# A fitted model's guesses (not simulated directly)

pyrite-type RuSe<sub>2</sub>(100) on a cubic TaN(100) substrate by ML-r2SCAN+rVV10 (remark: this method failed a lab check) → interfacial work of separation 1.85 J/m2
rhombohedral CuGaO<sub>2</sub>(01-12) on a hexagonal GaN(11-20) substrate by ML-r2SCAN+rVV10 (remark: this method failed a lab check) → interfacial work of separation 2.02 J/m2
Fd-3m HfMo2(110) on R3m MoS2(0001) by ML-r2SCAN+rVV10 (remark: this method failed a lab check) → interfacial work of separation 2.11 J/m2
cubic PrN(100) on a cubic Si(100) substrate, fit 2 by ML-r2SCAN+rVV10 (remark: this method failed a lab check) → interfacial work of separation 1.69 J/m2
zinc-blende ZnTe(110) on a cubic Ge(110) substrate, fit 2 by ML-r2SCAN+rVV10 (remark: this method failed a lab check) → interfacial work of separation 1.24 J/m2
TiO<sub>2</sub>(100) (P4<sub>2</sub>/mnm) on a cubic AuZn(110) substrate by ML-r2SCAN+rVV10 (remark: this method failed a lab check) → interfacial work of separation 0.74 J/m2
GaSe(0001) (P6<sub>3</sub>/mmc) on a cubic CoSi<sub>2</sub>(111) substrate by ML-r2SCAN+rVV10 (remark: this method failed a lab check) → interfacial work of separation 0.34 J/m2
trigonal Er<sub>2</sub>O<sub>2</sub>Se(0001) on a GaSe(0001) (P6<sub>3</sub>/mmc) substrate by ML-r2SCAN+rVV10 (remark: this method failed a lab check) → interfacial work of separation 0.32 J/m2
rhombohedral GeSb<sub>2</sub>Te<sub>4</sub>(0001) on a rhombohedral SrSn<sub>2</sub>As<sub>2</sub>(0001) substrate by ML-r2SCAN+rVV10 (remark: this method failed a lab check) → interfacial work of separation 0.39 J/m2
Fm-3m HoAs(100) on P63mc GaN(10-10) by ML-r2SCAN+rVV10 (remark: this method failed a lab check) → interfacial work of separation 1.20 J/m2
P63/mmc Ta4AlC3(0001) on I4/mmm WSi2(101) by ML-r2SCAN+rVV10 (remark: this method failed a lab check) → interfacial work of separation 4.41 J/m2
cubic CdS(100) on an orthorhombic ZrSi(111) substrate by ML-r2SCAN+rVV10 (remark: this method failed a lab check) → interfacial work of separation 1.54 J/m2
tetragonal LiOH(001) on a PtSe(110) (P4<sub>2</sub>/mbc) substrate by ML-r2SCAN+rVV10 (remark: this method failed a lab check) → interfacial work of separation 0.24 J/m2
cubic ZrN(100) on an orthorhombic Zn<sub>2</sub>SnO<sub>4</sub>(001) [spinel (100)] substrate by ML-r2SCAN+rVV10 (remark: this method failed a lab check) → interfacial work of separation 2.67 J/m2
cubic TiC(100) on a hexagonal WSe<sub>2</sub>(0001) substrate by ML-r2SCAN+rVV10 (remark: this method failed a lab check) → interfacial work of separation 0.48 J/m2
rhombohedral Al<sub>2</sub>O<sub>3</sub>(01-12) on a rhombohedral Ba<sub>3</sub>W<sub>2</sub>O<sub>9</sub>(11-20) substrate by ML-r2SCAN+rVV10 (remark: this method failed a lab check) → interfacial work of separation 0.86 J/m2